Formula, Space group, Method, Daylight through a 10 nm film [%]
Hf2PtGe2, No. 12, ML-r2SCAN meta-GGA, 22
Ni11Ir, No. 164, ML-r2SCAN meta-GGA, 17
LaMnCdSi2, No. 119, ML-r2SCAN meta-GGA, 24
TlCu6O8I, No. 225, ML-r2SCAN meta-GGA, 49
Zr2MgAu3, No. 65, ML-r2SCAN meta-GGA, 35
Sc7Ge, No. 225, ML-r2SCAN meta-GGA, 34
YZr7Mn2Ir17Au, C2/m, ML-r2SCAN meta-GGA, 16
Mg4Pd5Pt, No. 123, ML-r2SCAN meta-GGA, 31
MgIn6Ga, P4/mmm, ML-r2SCAN meta-GGA, 13
MgAg7Cu5, No. 44, ML-r2SCAN meta-GGA, 44
LuZr5H11, No. 165, ML-r2SCAN meta-GGA, 31
YPd2Zn, No. 194, ML-r2SCAN meta-GGA, 44
Ni3CuGe4, Pm, ML-r2SCAN meta-GGA, 21
Ba3As2F, No. 63, ML-r2SCAN+rVV10, 68
CaNiCu2Al4, No. 123, ML-r2SCAN meta-GGA, 34
Rh4Ge2Bi3, No. 2, ML-r2SCAN meta-GGA, 23